Estimates for ideal, clean interfaces

According to ML-estimated r²SCAN+rVV10, B₂₇-TiB(001) on orthorhombic AgCu₂PS₄(010) (remark: this method failed a lab check: work of separation) has an interface separation energy of 2.47 J/m^2.
At the ML-estimated r²SCAN+rVV10 level, I4/m Hf5Te4(110) on P63/mmc C(0001) shows an interface separation energy of 0.38 J/m^2.
At the ML-estimated r²SCAN+rVV10 level, CoAl(110) deposited on polar orthorhombic hafnia-structured ZrO₂(110) (remark: this method failed a lab check: a work of adhesion's change between two substrates) shows a work of interfacial separation per unit area of 1.8 J/m^2.
According to ML-estimated r²SCAN+rVV10, hexagonal AlN(10-10) on wurtzite-stannite Cu₂MgSiSe₄(010) has an interface separation energy of 0.99 J/m^2.